Y-Zn-Al compound Y3ZnAl2 in No. 123
functional: ML-r2SCAN meta-GGA
ρ_calc: 4.6 g cm⁻³

Ir-Al compound Ir13Al2 in No. 147
functional: ML-r2SCAN meta-GGA
ρ_calc: 19 g cm⁻³

V-W-Pd compound VWPd14 in No. 123
functional: ML-r2SCAN meta-GGA
ρ_calc: 12 g cm⁻³

Mn8V2Cr2Ir4S in No. 2
functional: ML-r2SCAN meta-GGA
ρ_calc: 10 g cm⁻³

sodium gallium hydride (NaGaH3) in No. 2
functional: ML-r2SCAN meta-GGA
ρ_calc: 2.2 g cm⁻³

strontium rhodium iridium antimonide (Sr2RhIr3Sb4) in No. 115
functional: ML-r2SCAN meta-GGA
ρ_calc: 10 g cm⁻³

Ba-Ti compound BaTi3 in No. 194
functional: ML-r2SCAN+rVV10
ρ_calc: 4.5 g cm⁻³

UTiNb2O10 in Fddd
functional: ML-GGA-PBEsol
ρ_calc: 5.5 g cm⁻³

Ni-Cu-Pd compound Ni3CuPd in No. 2
functional: ML-r2SCAN meta-GGA
ρ_calc: 10 g cm⁻³

Y-Pt-Ga-Zn compound YPt4Ga2Zn in No. 166
functional: ML-r2SCAN meta-GGA
ρ_calc: 13 g cm⁻³

MnHgGePS2 in P21
functional: ML-HSE06 hybrid DFT
ρ_calc: 5.4 g cm⁻³

Sc10TiO2N10 in No. 12
functional: ML-r2SCAN meta-GGA
ρ_calc: 4.3 g cm⁻³